# A fitted model's guesses for real and hypothetical materials

Calculations on CrTiSbO6 (#102) with ML-r2SCAN+U+rVV10 yield a bulk modulus of 230 GPa.

Calculations on a neutral vacancy on the S sublattice in Ba2Al8S13 (#6) (S-rich regime) with ML-r2SCAN+rVV10 yield a formation energy of 3.16 eV.

Calculations on P42/mnm TiO2(100) on Pnma NdBO3(101) with ML-r2SCAN+rVV10 with HSE06 band edges (remark: 4f levels left out) yield a valence offset (film less substrate) of -0.75 eV.

With ML-r2SCAN0, we obtain for Ba24Si7O36(AsO4) (I-4m2) a formation energy of -3.06 eV per atom.